Surrogate-model predictions

We ran ML-r2SCAN+rVV10 on an IrGe(011) [Pnma]/YIr₂(110) [Fd3̄m] stack and found that its work per unit area to separate the interface into two free surfaces is 3.7 J/m2.

We ran ML-r2SCAN+rVV10 on a BaHfN₂(001) [P4/nmm]/Sr₂In₂O₅(100) [Ima2] stack and found that its work per unit area to separate the interface into two free surfaces is 2 J/m2.